Estimates, from a fitted model

For each compound: ML-estimated forbidden gap [electron-volts]; ML-estimated low-frequency dielectric constant; ML-estimated Debye temperature Θ_D [kelvin]; ML-estimated rigidity [GPa]; ML-estimated atomic volume [Å³/atom]
H2C1.94Ge0.06N, 2.9 4.09 311 6.7 10.51
Cs2Na0.9Li0.1InCl6, 4.9 7.4 195 12.0 29.0
Mg0.01Zn0.99O, 3.3 8.1 425 44.3 12.06
Lu4Ge3Te3S9, 1.8 11.8 214 20.9 25.1
YbCrS3, 1.0 18.0 332 43.6 18.66
LiCdAlO3, 4.4 8.7 459 43.5 11.65
Cu3PS2.79Se1.21, 2.0 10.3 314 32.5 18.51
Rb6AlAs3, 0.8 11.4 149 7.5 36.2